Estimates for ideal, clean interfaces

compound & functional & remark & work of separation [J/m²] \\
\hline
ZnO(11−20) covered by Os(0001) & ML-predicted r2SCAN+rVV10 & this method failed a lab check: a work of adhesion's change between two substrates & 1.89 \\
Re(0001) on LaB6(111) (calcium hexaboride structure) & ML-predicted r2SCAN+rVV10 & this method has passed no lab check, and failed one on pairs that react & 3.1 \\
Ir$_{4}$Si$_{5}$(100) with a Bi$_{2}$Ir$_{2}$O$_{7}$(111) overlayer & ML-predicted r2SCAN+rVV10 & - & 2.44 \\
LaRu$_{2}$(100) with a Co$_{2}$FeAl(110) overlayer & ML-predicted r2SCAN+rVV10 & - & 3.52 \\
Sr-terminated SrHfO$_{3}$(101) covered by Cd(0001) & ML-predicted r2SCAN+rVV10 & this method failed a lab check: a work of adhesion's change between two substrates & 0.68 \\
SrPd$_{5}$(0001) with a LaGa$_{2}$(0001) overlayer & ML-predicted r2SCAN+rVV10 & - & 3.91 \\
baddeleyite-structured HfO$_{2}$(001) covered by Sb(0001) & ML-predicted r2SCAN+rVV10 & this method failed a lab check: a work of adhesion's change between two substrates & 0.45 \\
ZrTe$_{3}$(001) with a Pd$_{4}$Se(001) overlayer & ML-predicted r2SCAN+rVV10 & - & 1.67 \\